# Learned estimates of DFT results for real and hypothetical materials (not first-principles results)

formula & space group & theory & result \\
\hline
Cr3Al7O14 & Cc & ML-r2SCAN+U & shear modulus 113 GPa \\
C$_{11}$H$_{15}$N$_{3}$O$_{6}$ & P-1 & ML-r2SCAN+rVV10 & estimated band gap 2.8 eV \\
K3CeY2S6 & C2/m & ML-HSE06 & electronic permittivity 4.1 \\
Ti2Ni2Zn & P4/mbm & ML-r2SCAN & energy of formation -0.4 eV/atom \\